Read every value below as a machine-learned estimate of what the stated method would give, not as a calculation or measurement. Some random noise has been added.

Within the surrogate r²SCAN+rVV10 approximation, the work of separation after relaxation for an overlayer of CuAu(101) on YOF(0001) with an amount of B equivalent to 0.33 ML at the buried interface (remark: this method failed a lab check: a work of adhesion's change between two substrates) takes the value about 0.6 J m⁻².
Going by surrogate DFT (r2SCAN), the relaxed separation work for a layer of Fe(110) on a substrate of MoB(112) with an amount of C equivalent to 0.45 ML sandwiched between them (remark: not checked against measurements) should be 3.6 J m⁻².
For a system consisting of Ca(001) on ReB<sub>2</sub>(11-20) with 9.8 O atoms per square nanometre between them (remark: not checked against measurements), the surrogate DFT (r2SCAN) relaxed adhesion energy (work per area to split the interface, minimized over which surface keeps the impurity) is 0.48 J m⁻².
Modelling the Pt(001)/PdCoO<sub>2</sub>(01-12) junction incorporating an amount of B equivalent to 1/4 ML (remark: this method has passed no lab check, and failed one on pairs that react) with surrogate r²SCAN+rVV10, one finds that the interfacial work of separation is 2.48 J m⁻².
Note on Bi(0001)/Sc-terminated ScB<sub>2</sub>(0001) with O at a coverage of 0.57 ML between film and substrate (remark: not checked against measurements): separation energy per unit area (after relaxation, impurity kept on the side that minimizes the energy) with surrogate DFT (r2SCAN) is 0.68 J m⁻².
With the surrogate r²SCAN+rVV10 functional, the work of separation for the interface between RuAl(110) and ReB<sub>2</sub>(10-10) containing 13.0 Ti atoms per square nanometre (remark: this method has passed no lab check, and failed one on pairs that react) works out to 5.1 J m⁻².
Based on surrogate r²SCAN+rVV10, the work of separation after relaxation for the Cu(111)-on-SnO<sub>2</sub>(101) interface carrying 1.1e15 atoms/cm² of Cl (remark: this method failed a lab check: a work of adhesion's change between two substrates) is estimated at 0.8 J m⁻².
Next is the Cr(110)/KCl(110) stack with H impurities at 4.5e14 cm⁻² between the layers (remark: not checked against measurements), where surrogate DFT (r2SCAN) puts the work of separation (relaxed separated slabs minus the joined interface, per unit area, with the impurity on its preferred side) at 0.2 J m⁻².
